Surrogate-model predictions

Q: What does surrogate HSE06 give for arsenic at a silicon site next to interstitial beryllium in 4H-SiC (remark: shallow levels aren't counted)?
A: The thermodynamic charge transition level (+3/+1) from the valence band is 1.32 eV.

Task: estimate the ML-HSE06 result for the Be_Hf-Sc_Hf complex in monoclinic HfO2 (P21/c) (remark: shallow levels aren't counted).
Answer: 0/-1 level relative to the VBM 1.04 eV